# Learned estimates of DFT results

Formula & Space group & Functional & Volume-specific absorption cross-section σ$_{abs}$/V of a small sphere in H₂O (700–1350 nm) [μm²/μm³] \\
\hline
Au$_{3}$Cu$_{17}$Zn$_{13}$Sr$_{2}$ & P4mm & ML-r2SCAN meta-GGA & 2.08 \\
La8Ti9Mn4Al12Fe3Au4 & P-4m2 & ML-r2SCAN meta-GGA & 4.62 \\
NiW$_{3}$Ti$_{2}$ & P4/mmm & ML-r2SCAN meta-GGA & 3.54 \\
PtAg4Au & Immm & ML-r2SCAN meta-GGA & 4.19 \\
Sc$_{6}$SbAg & I4/mmm & ML-r2SCAN meta-GGA & 6.82 \\
Ni$_{4}$HfSb & Cmmm & ML-r2SCAN meta-GGA & 5.49 \\
Mg$_{3}$AuPdRhZr$_{3}$ & C2/m & ML-r2SCAN meta-GGA & 4.96 \\
Cu$_{8}$Pt & I4/mmm & ML-r2SCAN meta-GGA & 3.35 \\
Pd$_{4}$Cu$_{2}$Ba$_{3}$ & C2/m & ML-r2SCAN meta-GGA & 7.34 \\
Ga$_{2}$RhSc & Cmcm & ML-r2SCAN meta-GGA & 6.01 \\
Sn$_{3}$Na$_{2}$Se$_{6}$ & C2/m & ML-r2SCAN meta-GGA & 5.89 \\
SrIn3Se2 & P6/mmm & ML-r2SCAN meta-GGA & 7.15 \\
Ta$_{6}$Nb$_{2}$Si$_{4}$MoW$_{3}$ & P4/mmm & ML-r2SCAN meta-GGA & 4.06 \\
Si$_{3}$Al$_{5}$ & C2/c & ML-r2SCAN meta-GGA & 2.20 \\
Zn$_{6}$WP & Fmmm & ML-r2SCAN meta-GGA & 3.80 \\
Sn$_{4}$AuTeS$_{2}$ & I-4m2 & ML-r2SCAN meta-GGA & 4.14 \\
Cu$_{3}$Ta$_{2}$Ba & P6/mmm & ML-r2SCAN meta-GGA & 5.03 \\
Ni$_{2}$Be & P6$_{3}$/mmc & ML-r2SCAN meta-GGA & 3.92 \\
BaMg6Ge6 & Immm & ML-r2SCAN meta-GGA & 5.11 \\
MnAl$_{8}$Sn$_{28}$Ge$_{4}$Ru$_{7}$ & I4/mcm & ML-r2SCAN meta-GGA & 3.19 \\
Rh$_{2}$Se & P4/nmm & ML-r2SCAN+rVV10 & 3.33 \\
PdIr$_{8}$Al$_{24}$Sc$_{8}$Li$_{3}$ & Amm2 & ML-r2SCAN meta-GGA & 5.40 \\
Mn4Nb6Cr5B3Mo6 & I4/mmm & ML-r2SCAN meta-GGA & 3.32 \\
Cu$_{4}$CaSrGe$_{2}$ & P-6m2 & ML-r2SCAN meta-GGA & 5.96 \\